BaO–Na2O–P2O5–HfO2 glass (73.1 mol% BaO, 7.4 mol% Na2O, 6.9 mol% P2O5, 12.6 mol% HfO2); ML-r2SCAN+rVV10 (remark: a learned potential made the glass); mass density ρm: 5.45 g/cc
HfO2–ZrO2–La2O3 glass (50.5 mol% HfO2, 39.6 mol% ZrO2, 9.9 mol% La2O3); ML-r2SCAN+rVV10 (remark: a learned potential made the glass); mass density ρm: 7.41 g/cc
SiO2–B2O3 glass (77.3 mol% SiO2, 22.7 mol% B2O3); ML-r2SCAN+rVV10 (remark: a learned potential made the glass); mass density ρm: 2.07 g/cc
SiO2–Sc2O3–B2O3 glass (74.2 mol% SiO2, 15.7 mol% Sc2O3, 10.1 mol% B2O3); ML-r2SCAN+rVV10 (remark: a learned potential made the glass); mass density ρm: 2.55 g/cc